Estimated by a model fitted to DFT

a film of Ti$_{3}$InN (111) (Pm-3m) on Ir$_{2}$Si (001) (Pnma) was studied in estimated r²SCAN+rVV10, where its work of separation equals 4.62 J/m^2.

a film of YbPd (111) (Pm-3m) on Li$_{2}$S (111) (Fm-3m) was studied in estimated r²SCAN+rVV10 (remark: this method failed a lab check: work of separation), where its work of separation equals 0.84 J/m^2.

a film of HfTe$_{3}$ (001) (P2$_{1}$/m) on Nb (110) (Im-3m) was studied in estimated r²SCAN+rVV10, where its work of separation equals 1.86 J/m^2.

a film of Cu$_{3}$NbS$_{4}$ (100) (P-43m) on Ca$_{4}$Bi$_{2}$O (001) (I4/mmm) was studied in estimated r²SCAN+rVV10, where its work of separation equals 0.9 J/m^2.

a film of K$_{2}$Pt (110) (Fm-3m) on Mg$_{2}$Ge (110) (Fm-3m) was studied in estimated r²SCAN+rVV10, where its work of separation equals 1.03 J/m^2.

a film of W$_{2}$C (111) (Pbcn) on Na$_{2}$PtO$_{2}$ (011) (Immm) was studied in estimated r²SCAN+rVV10 (remark: this method failed a lab check: work of separation), where its work of separation equals 1.39 J/m^2.

Within estimated r²SCAN+rVV10, a film of K$_{2}$SiF$_{6}$ (111) (Fm-3m) on TeO$_{3}$ (0001) (R-3c) is found to have a work of separation of 0.35 J/m^2.

Within estimated r²SCAN+rVV10, Im-3m Cr(110) on P-6m2 WC(11-20) is found to have a work of separation of 4.75 J/m^2.

Within estimated r²SCAN+rVV10, P63/mmc Be(10-10) on Fm-3m HoS(100) is found to have a work of separation of 1.59 J/m^2.

Within estimated r²SCAN+rVV10, a film of MoC (10-10) (P-6m2) on ScGe$_{2}$ (021) (Cmcm) is found to have a work of separation of 2.78 J/m^2.

Within estimated r²SCAN+rVV10, a film of HoS (100) (Fm-3m) on HfMo$_{2}$ (111) (Fd-3m) is found to have a work of separation of 2.52 J/m^2.

Within estimated r²SCAN+rVV10, P213 PtAl(110) on Pbca ZnAs(100) (remark: this method failed a lab check: work of separation) is found to have a work of separation of 1.82 J/m^2.

a film of Nb$_{3}$Se$_{4}$ (10-10) (P6$_{3}$/m) on FeAl$_{6}$ (100) (Cmcm) was studied in estimated r²SCAN+rVV10, where its work of separation equals 1.47 J/m^2.

Im-3m V(110) on F-43m AlAs(110) was studied in estimated r²SCAN+rVV10 (remark: this method failed a lab check: work of separation), where its work of separation equals 3.04 J/m^2.

a film of ZrO$_{2}$ (100) (P4$_{2}$/nmc) on BN (110) (F-43m) was studied in estimated r²SCAN+rVV10, where its work of separation equals 2.4 J/m^2.

Pm-3m TiRu(100) on Fm-3m PbS(100) was studied in estimated r²SCAN+rVV10 (remark: this method failed a lab check: work of separation), where its work of separation equals 2.66 J/m^2.

Within estimated r²SCAN+rVV10, a film of Y$_{2}$C (10-14) (R-3m) on HfO$_{2}$ (100) (P4$_{2}$/nmc) (remark: this method failed a lab check: work of separation) is found to have a work of separation of 2.51 J/m^2.

Within estimated r²SCAN+rVV10, a film of Pd$_{7}$Se$_{2}$ (100) (P2$_{1}$/c) on CaF$_{2}$ (110) (Fm-3m) (remark: this method failed a lab check: work of separation) is found to have a work of separation of 0.45 J/m^2.

Within estimated r²SCAN+rVV10, Pnnm OsP2(010) on R-3m Sr3P2O8(01-15) is found to have a work of separation of 0.71 J/m^2.

a film of YCu$_{5}$ (10-10) (P6/mmm) on Ta$_{6}$S (100) (C2/c) was studied in estimated r²SCAN+rVV10, where its work of separation equals 2.96 J/m^2.

Within estimated r²SCAN+rVV10, a film of AuSn (10-10) (P6$_{3}$/mmc) on TiSe (10-10) (P6$_{3}$/mmc) is found to have a work of separation of 0.81 J/m^2.

Within estimated r²SCAN+rVV10, a film of SrHg (111) (Pm-3m) on MoS$_{2}$ (0001) (R3m) (remark: this method failed a lab check: work of separation) is found to have a work of separation of 1.09 J/m^2.

Within estimated r²SCAN+rVV10, a film of TiN (100) (Fm-3m) on YSb (100) (Fm-3m) is found to have a work of separation of 1 J/m^2.

a film of Ni$_{3}$Si (111) (Pm-3m) on Si (111) (Fd-3m) was studied in estimated r²SCAN+rVV10 (remark: this method failed a lab check: work of separation), where its work of separation equals 3.33 J/m^2.

a film of Ag$_{3}$Sn (100) (Pmmn) on HfO$_{2}$ (100) (P4$_{2}$/nmc) was studied in estimated r²SCAN+rVV10 (remark: this method failed a lab check: work of separation), where its work of separation equals 0.8 J/m^2.

a film of CoGe (110) (C2/m) on ZrB$_{2}$ (10-11) (P6/mmm) was studied in estimated r²SCAN+rVV10, where its work of separation equals 3.73 J/m^2.

Within estimated r²SCAN+rVV10, a film of Ta$_{2}$Ni (211) (I4/mcm) on Mn$_{2}$Au (110) (I4/mmm) is found to have a work of separation of 3.71 J/m^2.

Within estimated r²SCAN+rVV10, a film of LuMg (100) (Pm-3m) on HgIn (01-12) (R-3m) is found to have a work of separation of 2.6 J/m^2.

a film of NiAs (10-10) (P6$_{3}$/mmc) on PdCoO$_{2}$ (01-12) (R-3m) was studied in estimated r²SCAN+rVV10, where its work of separation equals 1.29 J/m^2.

a film of AcH$_{2}$ (111) (Fm-3m) on RuAl (111) (Pm-3m) was studied in estimated r²SCAN+rVV10, where its work of separation equals 3.46 J/m^2.

a film of HgIn (10-14) (R-3m) on CuS$_{2}$ (100) (Pa-3) was studied in estimated r²SCAN+rVV10, where its work of separation equals 0.82 J/m^2.

F-43m CdTe(110) on Cmcm CsCuO(110) was studied in estimated r²SCAN+rVV10, where its work of separation equals 0.25 J/m^2.